Please note that all values here are machine-learned estimates of the indicated method's results, not actual calculations or measurements. Some random noise has been added.

For a system consisting of an interstitial W atom bound to the Be2V complex in Ge, the estimated HSE sequential binding energy (energy with which the preformed neutral cluster holds one further neutral interstitial) is 2.69 eV.
Density functional theory with estimated HSE puts the pair binding energy for neutral defects (positive = bound) for the tin-tellurium pair (Sn$_{\mathrm{Si}}$–Te$_{\mathrm{Si}}$) in diamond cubic elemental silicon (Fd$\bar{3}$m) at about 0.5 eV.
Going by estimated HSE, the capture energy (drop in energy on adding one neutral interstitial to the neutral cluster) for a single Cu interstitial bound to a single Se2V defect in α-Ge should be 2.4 eV.
System: a vacancy whose nearest neighbours include four Te in diamond cubic Si (Fd-3m) after capturing the H_i defect (remark: all defects neutral); functional: estimated HSE; incremental interstitial binding energy: 0.5 eV.
